# Output of a DFT surrogate

[ML-r2SCAN and HSE06] orthorhombic Na4Ru3F19 [Pna21]: ε_s = 5.48
[ML-r²SCAN] La6In2CN [Fm-3m], (211) surface: surface energy γ = 0.98 J/m²
[ML-r²SCAN] cubic Bi2Ge2O7 [Fd-3m], absolute temperature 300 K: isotope-pure lattice thermal conductivity (LTC) = 2.39 W m-1 K-1
[ML-r2SCAN+U] monoclinic ZnCo3(P2O7)2 [P21/c], (0 1 0) face, from the bulk band edges: VBM depth below vacuum = 7.05 eV
[ML-r2SCAN+rVV10] InSeBr bilayer (remark: this method failed a lab check): ideal work of separation = 0.204 J/m²
[ML-r²SCAN] hexagonal Cu5Ge [P-62m], (11-20) face: electron work function = 4.58 eV
[ML-r2SCAN+rVV10] monoclinic AcICl2 [Pm]: heat of formation = -2.56 eV atom⁻¹
[ML-r²SCAN] Ba2(C3O3N3)(OCN) [P-1]: ε_s = 8.1
[ML-r2SCAN+rVV10] Y(0001) on top of rock salt-type VN(110) (remark: this method failed a lab check): work of separation W_sep = 3.84 J/m²
[ML-r2SCAN+rVV10] bilayer P2SeO6 (remark: this method failed a lab check): ideal work of separation = 0.266 J/m²
[ML-r2SCAN+U] monoclinic CuGeO2 [C2/m], (1 0 0) face, from the bulk band edges: VBM depth below vacuum = 5.24 eV
[ML-r²SCAN] ErMgAsO [P4/nmm], (101) surface, from the bulk band edges (remark: 4f levels left out): VBM depth below vacuum = 3.82 eV
[ML-RPBE] tetragonal CsSc4SnO2S2 [P4/mmm], (0 0 1) face: RPBE ΔE_ads(*C) = 4.43 eV
[ML-r²SCAN] monoclinic Rb2Na2CeO4 [C2/m]: electron effective mass m* = 31 m_0
[ML-r2SCAN+rVV10] triclinic C15H11NO4Se [P-1]: electron effective mass m* = 6.6 m_0
[ML-r2SCAN+rVV10] monoclinic Mg3Zr4Cr6N4O30 [C2/c]: incompressibility = 94 GPa